Surrogate-model predictions

Q: What does ML-estimated HSE give for the F_i–B_C complex in 4H-SiC in P63mc (remark: shallow levels aren't counted)?
A: The (+1/+2) thermodynamic transition level above the valence band edge is 0.33 eV.

Task: estimate the ML-HSE result for the Na_i–Ca_Si complex in alpha-quartz SiO2 in P3221 (remark: shallow levels aren't counted).
Answer: (+1/+2) thermodynamic transition level above the valence band edge 0.33 eV

Q: What does estimated HSE give for Ta on Hf's site next to W on Hf's site in monoclinic HfO2 in P21/c (remark: shallow levels aren't counted)?
A: The (+1/+2) thermodynamic transition level above the valence band edge is 3.28 eV.

Task: estimate the ML-HSE result for the N_i–H_i complex in monoclinic Ga2O3 (remark: shallow levels aren't counted).
Answer: (+2/+3) thermodynamic transition level above the valence band edge 0.88 eV